Machine-learning estimates, not calculations

1. monoclinic ZrO2, complex of a Mo_Zr substitution and a Nb atom occupying a Zr site: ML-estimated HSE06 binding energy with the Fermi level at mid-gap -0.18 eV
2. diamond, interstitial C next to interstitial Ni: estimated HSE06 (remark: shallow levels aren't counted) location of ε(-1/-2) above the valence band edge 5.19 eV
3. bixbyite In2O3, Mg on the In sublattice immediately neighbouring the S-on-O substitution: ML-HSE06 (remark: shallow levels aren't counted) E(+5/+3) − E_VBM 1.1 eV
4. rhombohedral LaAlO3, first-neighbour pair formed by the N_i defect and I at a site normally held by O: surrogate HSE06 binding energy with the Fermi level at the conduction band's bottom 0.29 eV
5. hafnon, HfSiO4, Se occupying one O site next to a vacant Hf site: ML-HSE06 (remark: shallow levels aren't counted) ε(0/-2) above the valence band maximum 2.48 eV
6. monoclinic HfO2, diffusing Ni interstitials in the +1 charge state: surrogate HSE06 migration enthalpy 2.66 eV
7. ZB GaAs, Ti-on-Ga substitution and substitutional Ga on the As site on neighbouring sites: estimated HSE06 (remark: shallow levels aren't counted) +1/0 level below the conduction band minimum 1.22 eV
8. Hf0.5Zr0.5O2 in hafnia's polar orthorhombic form, with Hf and Zr in alternate (001) planes, N on O's site next to S on O's site: ML-predicted HSE06 defect-pair binding energy for N_O(-1) + S_O(0) → N_O–S_O(-1) 0.11 eV
9. germanium, C on Ge's site next to interstitial Ge: surrogate HSE06 binding energy (positive if they attract) (C_Ge(0) + Ge_i(0) → C_Ge–Ge_i(0)) 1.18 eV
10. Cu2O (space group Pn-3m), I_O-Si_Cu pair: ML-HSE06 binding energy of the complex formed via I_O(-1) + Si_Cu(+1) → I_O–Si_Cu(0) 0.98 eV
11. α-quartz SiO2, F on O's site next to Nb on Si's site: estimated HSE06 binding energy (positive if they attract) (F_O(0) + Nb_Si(0) → F_O–Nb_Si(0)) 2.3 eV
12. anatase TiO2, first-neighbour pair formed by Y on the Ti sublattice and Sn occupying one Ti site: estimated HSE06 (remark: shallow levels aren't counted) transition level above valence band (0/-1) 0.98 eV
13. wurtzite GaN (space group P63mc), Ge on Ga's site next to Mn on Ga's site: ML-estimated HSE06 binding energy evaluated at mid-gap 0.52 eV
14. sapphire (Al2O3), Hf_Al-Li_Al complex: ML-HSE06 (remark: shallow levels aren't counted) E(+1/0) − E_VBM 0.86 eV
15. zircon (ZrSiO4), P-on-Si substitution with the As_O substitutional defect as its nearest neighbour: ML-predicted HSE06 (remark: shallow levels aren't counted) energy of the +6/+4 transition above the valence band top 0.78 eV
16. zinc-blende InP, Ag on In's site next to N on P's site: estimated HSE06 energy lowering upon pairing, Ag_In(-1) + N_P(0) → Ag_In–N_P(-1) 0.22 eV
17. β-Ga2O3, substitutional B on the Ga site in the first coordination shell of N occupying one O site: estimated HSE06 (remark: shallow levels aren't counted) energy of the +6/+5 transition above the valence band top 0.62 eV
18. litharge-type SnO, single F atom replacing O and one Li atom in place of a host Sn atom side by side: ML-predicted HSE06 energy lowering upon pairing, F_O(+1) + Li_Sn(-1) → F_O–Li_Sn(0) 0.51 eV
19. ZnTe (space group F-43m), migration of interstitial yttrium, zinc-blende, charge +1: estimated r2SCAN kinetic barrier to long-range diffusion 1.22 eV
20. tetragonal SrTiO3, Hf on the Sr sublattice immediately neighbouring one Na atom in an interstitial position: ML-predicted HSE06 energy gain upon Hf_Sr(0) + Na_i(+1) → Hf_Sr–Na_i(+1) 0.11 eV
21. Si (elemental silicon), B at a substitutional site paired with vanadium at an interstitial site: ML-HSE06 binding energy of the complex (B(Si)⁻ + vanadiumᵢ²⁺ → (B(Si)–vanadiumᵢ)⁺, positive = bound) 0.96 eV
22. rock-salt MgO, C on O's site next to N on O's site: ML-HSE06 neutral binding energy 1.82 eV
23. rhombohedral FOY (space group R-3m), migration of the vanadium interstitial, rhombohedral, q=+2: ML-predicted r²SCAN migration barrier 2.07 eV
24. cubic CaF2, In at a site normally held by Ca adjacent to substitutional Ga on the Ca site: ML-predicted HSE06 (remark: shallow levels aren't counted) energy of the 0/-2 transition below the conduction band bottom 1.47 eV
25. h-BN (space group P63/mmc), first-neighbour pair formed by one Y atom in place of a host B atom and one Si atom in place of a host B atom: ML-predicted HSE06 binding energy (positive if they attract) (between neutral defects) 0.7 eV
26. GeO2, +2 state of Cr atom at an interstitial site, rutile: ML-predicted r2SCAN migration energy 0.9 eV
27. bulk 2H-MoS2, N at a site normally held by S paired with one Ca atom in place of a host Mo atom at nearest-neighbour distance: surrogate HSE06 neutral complex dissociation energy 0.9 eV
28. 4H-SiC, O occupying one Si site as a nearest neighbour of As on the Si sublattice: surrogate HSE06 pair binding energy for a Fermi level at the conduction band's bottom 1.55 eV
29. TiSi2 (space group Fddd), substitutional Zn on the Si sublattice diffusing with a Si vacancy, C54: surrogate r2SCAN rate-limiting migration barrier 1.06 eV
30. ceria (CeO2) (space group Fm-3m), single La atom replacing Ce adjacent to the Ce monovacancy: ML-HSE06 (remark: shallow levels aren't counted) 0/-1 charge-state transition energy above the VBM 1.08 eV
31. rutile SnO2, Re on Sn's site next to interstitial C: ML-estimated HSE06 (remark: shallow levels aren't counted) location of ε(+4/+3) above the valence band edge 1.14 eV
32. InGaZnO4 (space group P2/m), substitutional Sn on the Ga site directly beside a single Y atom replacing Ga, an ordered alloy: ML-HSE06 binding energy (positive if they attract) (Sn_Ga(+1) + Y_Ga(0) → Sn_Ga–Y_Ga(+1)) 0.03 eV